* Ca3 Fe1 Sb6 (#148): ML-r2SCAN meta-GGA (ρλ)_max (worst transport axis) 101 ×10⁻¹⁶ Ω m²
* AgZn2Br5 (Cmcm): ML-HSE06 hybrid DFT normal-incidence reflectance below the band gap 0.090
* Sr3Cu4Si4 (Immm): ML-r2SCAN meta-GGA reflectance (λ = 550 nm) 44.3 %
* Al1 C2 Cr4 Si1 (#187): ML-r2SCAN meta-GGA B/G 1.38
* Ba1 O3 P1 (#63): ML-r2SCAN+U shifted to the HSE06 gap refractive index n$_{c}$ at 589 nm 1.70
* Mg2 N6 Si2 Sr3 (#15): ML-r2SCAN meta-GGA heat capacity per unit mass at constant volume and 298 K 0.522 J/g·K
* Na2 S3 Th1 (#12): ML-r2SCAN meta-GGA Debye temperature from the mean phonon frequency 321 K
* Co7 In14 Zr9 (#225): ML-r2SCAN meta-GGA F$_{vib}$(600 K) -180 meV per atom